Calculated results with some random noise added

A complex of a substitutional W impurity at the In site and a substitutional Al impurity at the In site in c-indium oxide was studied in approximate hybrid DFT (HSE06), where its association energy for (Al$_{\mathrm{In}}$-W$_{\mathrm{In}}$)$^{•••}$ formed from Al$_{\mathrm{In}}^{×}$ + W$_{\mathrm{In}}^{•••}$ (energy released on pairing) equals 0.17 eV. Within approximate hybrid DFT (HSE06), La on Hf's site next to Si on Hf's site in HfZrO4 (Pc) (an ordered alloy) (remark: the host may rearrange around La_Hf–Si_Hf(+1)) is found to have an ε(+/0) − E$_v$ of 0.21 eV. A complex of a substitutional Ta impurity at the Zr site and a substitutional Cl impurity at the O site in monoclinic zirconia was studied in approximate hybrid DFT (HSE06) (remark: the host may rearrange around Cl_O(+3)), where its association energy for (Cl$_{\mathrm{O}}$-Ta$_{\mathrm{Zr}}$)$^{••••}$ formed from Cl$_{\mathrm{O}}^{•••}$ + Ta$_{\mathrm{Zr}}^{•}$ (energy released on pairing) equals -0.71 eV. Within approximate hybrid DFT (HSE06), Sc migration by the vacancy mechanism in AlAs (F-43m) (zinc-blende, on Al's site, paired with a vacancy of Al, charge -3) is found to have a 3D migration energy barrier E$_m$ of 2.24 eV. Cl interstitial migration in cubic zinc telluride (ZnTe) (F$\bar{4}$3m) (zinc-blende, singly negative) was studied in approximate DFT (r2SCAN), where its 3D migration energy barrier E$_m$ equals 0.92 eV. Within approximate hybrid DFT (HSE06), a complex of a missing N atom and a substitutional S impurity at the N site in zinc-blende boron nitride (remark: S_N–v_N(-2) can rearrange into a lower defect; S_N–v_N(-2) has rearranged away from the named sites; S_N–v_N can rearrange into a lower defect; v_N can rearrange into a lower defect) is found to have an association energy for (S$_{\mathrm{N}}$-V$_{\mathrm{N}}$)′′ formed from S$_{\mathrm{N}}^{•}$ + V$_{\mathrm{N}}$′ + 2 e⁻ (energy released on pairing) of 3.76 eV. A silicon–oxygen divacancy in hafnon (hafnium silicate) was studied in approximate hybrid DFT (HSE06) (remark: the host may rearrange around v_O–v_Si(-4); v_O–v_Si(-4) may not be converged; v_O–v_Si can rearrange into a lower defect; v_Si(-4) may not be converged; v_Si can rearrange into a lower defect), where its association energy for (V$_{\mathrm{O}}$-V$_{\mathrm{Si}}$)′′′′ formed from V$_{\mathrm{O}}^{×}$ + V$_{\mathrm{Si}}$′′′′ (energy released on pairing) equals -0.12 eV. A complex of a substitutional Zn impurity at the Ga site and a substitutional Cd impurity at the Ga site in wurtzite gallium nitride was studied in approximate hybrid DFT (HSE06), where its association energy for (Cd$_{\mathrm{Ga}}$-Zn$_{\mathrm{Ga}}$)$^{×}$ formed from Cd$_{\mathrm{Ga}}^{×}$ + Zn$_{\mathrm{Ga}}^{×}$ (energy released on pairing) equals -0.08 eV. Within approximate hybrid DFT (HSE06), an oxygen divacancy in α-quartz silica (P3$_2$21) (remark: v_O–v_O(+2) may not be converged) is found to have an association energy for (V$_{\mathrm{O}}$-V$_{\mathrm{O}}$)$^{••}$ formed from V$_{\mathrm{O}}^{×}$ + V$_{\mathrm{O}}^{••}$ (energy released on pairing) of 0.84 eV. A complex of a substitutional Ti impurity at the Si site and a Si-on-C antisite in 4H-silicon carbide was studied in approximate hybrid DFT (HSE06), where its ε(3+/+) − E$_v$ equals 0.5 eV. Within approximate hybrid DFT (HSE06), a complex of a missing O atom and a substitutional Ti impurity at the Mg site in B1 magnesium oxide is found to have an association energy for (Ti$_{\mathrm{Mg}}$-V$_{\mathrm{O}}$)$^{••}$ formed from Ti$_{\mathrm{Mg}}^{•}$ + V$_{\mathrm{O}}^{•}$ (energy released on pairing) of -0.37 eV. Within approximate hybrid DFT (HSE06), Hf on Al's site next to a vacancy of N in wurtzite AlN (P63mc) is found to have an E$_c$ − ε(2+/+) of 2.5 eV. Within approximate DFT (r2SCAN), Ta migration by the interstitial mechanism in GeO2 (P3121) (α-quartz, charge +2, unpaired electrons: 1) (remark: In r2SCAN a form with the displaced host atom further from the guest, or the host further rearranged, lies up to 0.3 eV below the lowest compact form) is found to have an E$_{mig}$ along [0 0 1] of 0.93 eV. Within approximate hybrid DFT (HSE06), a complex of a substitutional Y impurity at the Zr site and a substitutional P impurity at the Si site in zircon (ZrSiO$_4$) is found to have an association energy for Fermi energy at the valence band edge (energy released on pairing) of 0.17 eV. A complex of a substitutional Y impurity at the Hf site and a substitutional C impurity at the O site in monoclinic hafnium oxide (P2$_1$/c) was studied in approximate hybrid DFT (HSE06), where its ε(3+/2+) − E$_v$ equals 3.1 eV. Within approximate DFT (r2SCAN), Ag interstitial migration in rhombohedral alumina (Al$_2$O$_3$) (R$\bar{3}$c) (corundum, doubly positive, unpaired electrons: 1) is found to have a 3D migration energy barrier E$_m$ of 1.81 eV. Cl on S's site next to a vacancy of Zn in zinc-blende ZnS (F-43m) was studied in approximate hybrid DFT (HSE06) (remark: the host may rearrange around Cl_S–v_Zn(+1)), where its ε(+/-) − E$_v$ equals 0.77 eV. A complex of a substitutional Sn impurity at the Ge site and a substitutional P impurity at the Si site in zinc-blende GeSi (chemically ordered alloy) was studied in approximate hybrid DFT (HSE06) (remark: P_Si–Sn_Ge(+1) can rearrange into a lower defect; P_Si(+1) can rearrange into a lower defect; Sn_Ge(0) can rearrange into a lower defect), where its association energy for Fermi energy at the conduction band edge (energy released on pairing) equals -0.04 eV. Within approximate DFT (r2SCAN), Zn interstitial migration in hexagonal silicon nitride (Si$_3$N$_4$) (P6$_3$/m) (β-phase, doubly positive) (remark: The lowest form's or the saddle's largest moves, in the smaller cell and then in HSE06, add up to over 0.8 Å, so HSE06's value is less sure) is found to have an E$_{mig}$ along [0 0 1] of 0.83 eV. Within approximate hybrid DFT (HSE06), a complex of an interstitial N atom and substitutional C in diamond cubic silicon (Fd$\bar{3}$m) is found to have an association energy for (C$_{\mathrm{Si}}$-N$_{\mathrm{i}}$)′ formed from C$_{\mathrm{Si}}^{×}$ + N$_{\mathrm{i}}$′ (energy released on pairing) of 0.56 eV. Within approximate hybrid DFT (HSE06), a complex of a missing W atom and a substitutional Ta impurity at the W site in 2H-tungsten diselenide (remark: Ta_W–v_W(-3) may not be converged) is found to have an ε(2-/3-) − E$_v$ of 0.87 eV. A complex of an O interstitial and a substitutional Hf impurity at the La site in hexagonal lanthanum oxide (P$\bar{3}$m1) was studied in approximate hybrid DFT (HSE06) (remark: the host may rearrange around Hf_La–O_i(-3)), where its association energy for (Hf$_{\mathrm{La}}$-O$_{\mathrm{i}}$)′′′ formed from Hf$_{\mathrm{La}}$′ + O$_{\mathrm{i}}$′′ (energy released on pairing) equals 0.35 eV. Within approximate DFT (r2SCAN), Si interstitial migration in cubic yttrium oxide (Y$_2$O$_3$) (Ia$\bar{3}$) (bixbyite, net charge +4) is found to have a 3D migration energy barrier E$_m$ of 2.97 eV. Within approximate hybrid DFT (HSE06), Ni migration by the interstitial mechanism in Ge (Fd-3m) (diamond-cubic, charge 0) is found to have a 3D migration energy barrier E$_m$ of 0.13 eV.